These calculated values have been blurred a little, so none is exact

[approximate HSE06] β-Ga2O3, C at a site normally held by O with F on the O sublattice as its nearest neighbour: binding energy (positive if they attract) (Fermi level at mid-gap) = -0.71 eV
[approximate r2SCAN] Sc2O3, interstitial As atoms carrying total charge -1, bixbyite: long-range migration barrier (in all three dimensions) = 1.24 eV
[approximate HSE06] Hf0.5Zr0.5O2 in hafnia's polar orthorhombic form, with Hf and Zr in alternate (001) planes, complex of an empty O lattice site and La occupying one Hf site at nearest-neighbour separation: defect-pair binding energy for La_Hf(-1) + v_O(0) → La_Hf–v_O(-1) = -0.17 eV
[approximate HSE06] cubic BAs, As on the B sublattice immediately neighbouring one As atom in place of a host B atom: equilibrium binding energy at the valence band's top = -1.45 eV
[approximate r2SCAN] YOF, interstitial Sn in the 0 charge state, rhombohedral (remark: The r2SCAN search in the smaller supercell gave a path whose top lies 0.5 eV above this path's highest saddle in that same cell; In r2SCAN another form that isn't compact lies up to 0.6 eV below the one that the barrier counts from; In r2SCAN the search met a form with two or more host atoms on other elements' sites, 2.4 eV under the path's top; The lowest form's or the saddle's largest moves, in the smaller cell and then in HSE06, add up to over 0.8 Å, so HSE06's value is less sure): kinetic barrier to long-range diffusion (within the (0 0 1) plane) = 0.65 eV
[approximate HSE06] alpha-GaN, nearest-neighbour configuration of a single Al atom replacing Ga and an extra H atom between lattice sites: binding energy (Fermi level at mid-gap) = 0.01 eV
[approximate r2SCAN] Co, Co-site Cu with an adjacent Co vacancy, hcp: energy barrier for diffusion (excluding formation) (in all three dimensions) = 0.63 eV
[approximate HSE06] anatase TiO2, vacancy-assisted Cl on O sites (with V_O) in the +3 charge state (remark: The r2SCAN search in 96 sites also met a path whose top is at only about 1.5 eV): migration enthalpy (in all three dimensions) = 1.87 eV
[approximate HSE06] low quartz (SiO2), complex of a N_O substitution and a Li_i interstitial: (+1/0) level measured from the valence band maximum = 1.9 eV
[approximate r2SCAN] GeO2, interstitial F atom [-1], rutile: rate-limiting migration barrier (along [0 0 1]) = 0.2 eV
[approximate HSE06] 4H-SiC, nearest-neighbour configuration of the C interstitial and B at a site normally held by C (remark: B_C–C_i(+1) has rearranged away from the named sites): defect-pair binding energy for B_C(-1) + C_i(+2) → B_C–C_i(+1) = 3.72 eV
[approximate HSE06] germanium, complex of As replacing a Ge atom and C at a Ge site: ε(+1/0) above the valence band maximum = 0.37 eV
[approximate HSE06] crystalline InGaZnO4, with Ga and Zn ordered in rows, W in place of one In atom beside Sn at an In site (remark: Sn_In–W_In(+4) may not be converged; W_In(+3) may not be converged): binding energy (positive if they attract) (Sn_In(+1) + W_In(+3) → Sn_In–W_In(+4)) = -0.86 eV
[approximate HSE06] bixbyite In2O3 (Ia-3), Zn_In substitutional defect directly beside a single Zn atom replacing In: binding energy of the 0 complex = 1.09 eV
[approximate HSE06] cubic Y2O3 (Ia-3), Ca on Y's site next to F on O's site (remark: a level of Ca_Y–F_O(-1) may be missing): 0/-1 thermodynamic level (from VBM) = 5.29 eV
[approximate HSE06] monoclinic ZrO2, nearest-neighbour pair of the V_O defect and a single Ga atom replacing Zr: binding energy evaluated at the conduction band's bottom = 1.25 eV
[approximate HSE06] corundum (Al2O3), Mg substituting for Al beside La replacing an Al atom (remark: the host may rearrange around La_Al–Mg_Al(+1)): thermodynamic charge transition level (+1/0) from the valence band = 0.71 eV
[approximate HSE06] hexagonal La2O3 (P-3m1), substitutional nitrogen on the oxygen sublattice next to an yttrium atom occupying a lanthanum site: 0/-1 level below the conduction band minimum = 3.04 eV
[approximate HSE06] diamond cubic Si (Fd-3m), complex of gold in place of one silicon atom and a sodium atom at an interstitial site: binding energy (positive if they attract) (Au_Si(-1) + Na_i(+1) + e⁻ → Au_Si–Na_i(-1)) = 0.8 eV
[approximate HSE06] monoclinic HfO2, N_O-Si_Hf complex: ε(+3/+2) above the valence band maximum = 2.2 eV
[approximate HSE06] wurtzite AlN (P63mc), V_Al-V_N complex (remark: v_Al can rearrange into a lower defect): binding energy evaluated at the conduction band's bottom = 1.02 eV
[approximate HSE06] periclase (MgO), complex of Ti at a Mg site and the O vacancy: binding energy (positive if they attract) (Ti_Mg(+2) + v_O(+1) → Ti_Mg–v_O(+3)) = -1.02 eV
[approximate HSE06] zinc-blende SiGe, empty Si lattice site directly beside As on the Si sublattice, an ordered alloy (remark: As_Si–v_Si(-1) can rearrange into a lower defect; As_Si–v_Si(-2) can rearrange into a lower defect): -1/-2 ionization level above the VBM = 0.48 eV
[approximate HSE06] HfSiO4 (I41/amd), H at an interstitial site paired with an empty O lattice site at nearest-neighbour distance (remark: the atom fills the vacancy): transition level below conduction band (+1/-1) = 1.99 eV
[approximate r2SCAN] zinc-blende GaAs, interstitially diffusing Sn with charge 0 (remark: The lowest form's or the saddle's largest moves, in the smaller cell and then in HSE06, add up to over 0.8 Å, so HSE06's value is less sure): activation energy for migration (in all three dimensions) = 1.12 eV
[approximate HSE06] bulk 2H-WS2, N on the S sublattice and N on the S sublattice side by side (remark: N_S–N_S(-1) has its parts in two layers): pair binding energy (N_S(-1) + N_S(0) → N_S–N_S(-1)) = 0.19 eV
[approximate HSE06] orthorhombic Si2N2O, nearest-neighbor pair of a silicon vacancy and an oxygen vacancy (remark: v_O–v_Si(-4) may not be converged; v_Si(-4) may not be converged; v_Si can rearrange into a lower defect): binding energy when E_F lies at the conduction band's bottom = 0.34 eV
[approximate HSE06] litharge-type SnO, Y on the Sn sublattice as a nearest neighbour of a vacant O site (remark: Y_Sn–v_O(+1) has rearranged away from the named sites): binding energy (Fermi level at the conduction band's bottom) = 0.11 eV
[approximate HSE06] wurtzite ZnO, mobile interstitial Ru in charge state +3, unpaired electrons: 1 (remark: The search reached its limit of time before it had tried every likely hop, so a lower path is likelier than usual): hopping barrier for long-range diffusion (in all three dimensions) = 1.34 eV
[approximate HSE06] rutile SnO2, Sb on Sn's site next to Zn on Sn's site: fixed-charge binding energy for Sb_Sn(+1) + Zn_Sn(-2) → Sb_Sn–Zn_Sn(-1) = 0.74 eV
[approximate HSE06] beta-Si3N4 (P63/m), vacancy of N next to a vacancy of Si: 0/-1 ionization level above the VBM = 1.63 eV
[approximate HSE06] bulk hexagonal BN, C substituting for N and the Mg-on-B substitution side by side (remark: C_N–Mg_B(-1) has rearranged away from the named sites): distance of the 0/-1 level below the conduction band = 2.96 eV